Estimates, from a fitted model

Columns: ML-estimated transverse sound velocity [km s⁻¹]; ML-estimated Debye temperature Θ_D [K]; ML-estimated coefficient of linear thermal expansion [10⁻⁶/K]
PRb<sub>2</sub>Se<sub>3</sub>, 1.40, 140, 32.6
Sn<sub>2</sub>Te<sub>11</sub>Zr<sub>6</sub>, 2.07, 203, 12.7
Mn<sub>0.8</sub>Co<sub>0.2</sub>, 3.27, 440, 14.4
GaSiTe<sub>3</sub>, 1.70, 184, 13.6
HB2, 5.1, 769, 18.1
LuNi<sub>0.91</sub>Co<sub>0.09</sub>Sb, 2.58, 313, 11.2
CsH<sub>3</sub>MgN<sub>2</sub>, 2.30, 289, 20.2
Zn<sub>0.74</sub>Fe<sub>0.18</sub>Mg<sub>0.08</sub>Al<sub>1.19</sub>Ga<sub>0.8</sub>O<sub>4</sub>, 4.25, 650, 6.5
Ta<sub>0.32</sub>Mo<sub>0.68</sub>B<sub>2</sub>, 4.55, 682, 6.3
Zn<sub>2.99</sub>Y<sub>0.01</sub>Sb<sub>2</sub>, 1.78, 206, 17.8
Sb8Ni9Cl10O16, 2.38, 271, 15.1
CrSb<sub>3</sub>Si, 2.12, 249, 11.0
Ti2AlGa, 3.84, 482, 11.2
Ga4Bi3H3S12, 1.97, 224, 12.2
K6SrFe2Ge3As8, 1.97, 209, 22.2
Se<sub>3</sub>Tb, 2.05, 206, 13.8